Learned estimates of DFT results (not calculations).

| formula | symmetry | system | functional | remark | (0/-) acceptor level above the valence band [eV] |
|---|---|---|---|---|---|
| GaPo | P-6m2 | fluorine incorporated on the polonium sublattice | ML-HSE | further charges may be stable | 0.1 |
| ZrY2CaO6 | R3 | sulfur incorporated on the oxygen sublattice | ML-DD-RSH-CAM | further charges may be stable | 6.8 |
| C16H22N2O5 | P1 | oxygen vacancy defect | ML-r2SCAN+rVV10 with HSE06 band edges | further charges may be stable | 4.1 |
| CuInSe2 | I-42d | In vacancy | ML-HSE | further charges may be stable | 0.1 |
| Y4Hf3O12 | P-1 | La on O's site | ML-r2SCAN with HSE06 band edges | further charges may be stable | 4.9 |
| YPO4 | P21/m | Sn on Y's site | ML-HSE | further charges may be stable | 3.1 |
| silver(I) selenite | P2_1/c | chlorine incorporated on the oxygen sublattice | ML-r2SCAN with HSE06 band edges | further charges may be stable | 2.1 |
| hafnium(IV) selenide | P-3m1 | aluminum incorporated on the hafnium sublattice | ML-r2SCAN+rVV10 with HSE06 band edges | further charges may be stable | 0.0 |
| CsMgBr3 | P63/mmc | interstitial Br | ML-HSE | further charges may be stable | 2.1 |
| ordered Ga0.25Al0.75Sb | P-43m | magnesium incorporated on the aluminum sublattice | ML-r2SCAN+rVV10 with HSE06 band edges | further charges may be stable | 0.0 |
| CdS | P3m1 | N on S's site | ML-HSE | further charges may be stable | 0.7 |
| BeAg2SiSe4 | I-4 | boron incorporated on the silicon sublattice | ML-r2SCAN+rVV10 with HSE06 band edges | further charges may be stable | 0.2 |
| Sb2S3 | P-1 | P on S's site | ML-DD-RSH-CAM | further charges may be stable | 1.2 |
| ZrSiO4 | I41/a | N on O's site | ML-HSE | further charges may be stable | 2.4 |
| BiMgSr2Sb | Cmc2_1 | oxygen incorporated on the antimony sublattice | ML-HSE | further charges may be stable | 1.1 |
| Sr2ScGaO5 | Ima2 | Cr on Sc's site | ML-r2SCAN with HSE06 band edges | further charges may be stable | 4.1 |
| ordered MgTe0.25S0.75 | Pm-3m | interstitial hydrogen | ML-HSE | further charges may be stable | 1.5 |
| BaLaCuS3 | Cmcm | Ba on La's site | ML-r2SCAN with HSE06 band edges | further charges may be stable | 0.3 |
| Ta2O5 | P212121 | Ta vacancy | ML-r2SCAN with HSE06 band edges | further charges may be stable | 1.7 |
| WPbTl6O8 | F-43m | tungsten vacancy defect | ML-r2SCAN with HSE06 band edges | further charges may be stable | 1.0 |
| trigermanium tetranitride | I-43d | nitrogen self-interstitial | ML-HSE | further charges may be stable | 2.6 |
| Ba3Bi3As2IrS14 | P21/m | W on Ir's site | ML-r2SCAN+rVV10 with HSE06 band edges | further charges may be stable | 1.7 |
| MgBe2S3 | Cc | Co on Mg's site | ML-r2SCAN with HSE06 band edges | further charges may be stable | 3.3 |
| SnAu2RaS4 | Pban | sulfur-on-radium antisite defect | ML-HSE | further charges may be stable | 1.0 |
| CsSbH2Cl8 | P-1 | barium incorporated on the cesium sublattice | ML-HSE | further charges may be stable | 2.8 |
| garnet-type Zn3Ca3Te2O12 | - | nitrogen incorporated on the oxygen sublattice | ML-r2SCAN with HSE06 band edges | further charges may be stable | 2.7 |
| MgSnAsP | I212121 | O on P's site | ML-HSE | further charges may be stable | 0.9 |
| TiCr2In2S6 | C2/m | nitrogen incorporated on the sulfur sublattice | ML-r2SCAN+rVV10 with HSE06 band edges | further charges may be stable | 0.0 |
| Cu3Lu3Sb4 | I-43d | copper vacancy defect | ML-HSE | further charges may be stable | 0.0 |
| calcium carbodiimide | R-3m | nitrogen vacancy defect | ML-DD-RSH-CAM | further charges may be stable | 5.6 |
| Zn2InAsTe2 | P3m1 | interstitial In | ML-r2SCAN+rVV10 with HSE06 band edges | further charges may be stable | 1.4 |
| MgSiN2 | Pna21 | Li on Mg's site | ML-HSE | further charges may be stable | 0.7 |